Estimates for ideal, clean interfaces

{"compound": "tetragonal TaBO₄(110)/tetragonal KN₃(112) interface", "method": "ML-estimated r²SCAN+rVV10", "ideal work of separation [J m⁻²]": 0.75}